Estimates for ideal, clean interfaces

| Formula | Method | Ideal work of separation [J m-2] |
|---|---|---|
| film of Pt₂B (10-10) on Ti₂InN (0001) | ML-r2SCAN+rVV10 | 5.48 |
| film of RuO₂ (100) on TiGa₃ (112) | ML-r2SCAN+rVV10 | 3 |